formula, symmetry, system, functional, remark, result
BaBAsS4, Pnma, "(101)-oriented surface, from the bulk band edges", ML-r2SCAN+rVV10, -, ionization potential 5.93 eV
MoS2 monolayer supported on Bi(01-12), -, -, ML-r2SCAN+rVV10 with HSE06 band edges, this method failed a lab check, electron barrier 0.35 eV
Fe(110) in contact with molybdite-structured MoO3(100), -, -, ML-r2SCAN+rVV10 with HSE06 band edges, -, electron barrier 0.38 eV
HfScGaBi2O8, I4/mmm, "(103)-oriented surface, from the bulk band edges", ML-r2SCAN+U, -, ionization potential 5.89 eV